Estimates, from a fitted model

Table. ML-estimated elastic stiffness constant C11 [GPa].
Hg0.99Pt0.01 51
GdAgO0.45Ga2.55 136
Er0.97Lu0.03 83
Br2CaCuHgO8 79
Al2Co3Cu4BMo 269
Ga2WN6 326
F2Mo7 (P-3m1) 360
MgCd2 75
PtNbNi 328
SeF6 8.9
Nb0.87Ta0.13 245
Y8CoAl3 90
rhombohedral CsBaS2 (R-3m, #166) 49.4
CuP 153
Mg0.25Ni0.75F2 148
Al0.8Co6.32W0.8272Pt0.0528 275
Lu2Mo2O7 316
In0.89Hg0.11 51
ordered K0.5Rb0.5I 25.5
La1.4Na0.06Ag1.14Ca0.4Mn2O7 258
YCo2CN2 354
Dy2Ru2O7 331
Rb0.85Cs0.15I 25.2
Ce6Pd13P4 160
YNb3 170
Ni0.57Rh0.43 330
Fe0.02Mn0.98F2 106
Re0.79O0.21 555
Si0.06Ge0.94 124
Mg0.92Pb0.08 64
Sn0.98Ge0.02O 94
NiPRh 293